Predictions of a model fitted to DFT for possibly hypothetical materials (not first-principles results).

When LaIrAl6 (space group P4/mmm, #123) is calculated with ML-r2SCAN meta-GGA, the D_calc is 5.3 g/cm3.
We ran ML-r2SCAN meta-GGA on ZnAl14Si (space group Amm2, #38) and found that its R(450 nm) is 91 %.
When BaAg2GeSeS3 (space group Cm, #8) is calculated with ML-r2SCAN+rVV10 shifted to the HSE06 gap, the direct optical absorption onset E_onset at 1 μm⁻¹ is 2.8 eV.
We ran ML-r2SCAN+rVV10 on R-3m Sb2Te3(0001) on I-42d AgAlTe2(101) and found that its minimum distance across the interface d_min is 2.9 Å.